Estimates from a network trained on simulations (not first-principles results)

We ran ML-DFT (r2SCAN) on Y₃ScGa₃Co₃Pt₅ (No. 74) and found that its plasma frequency ωp is 2.5 eV.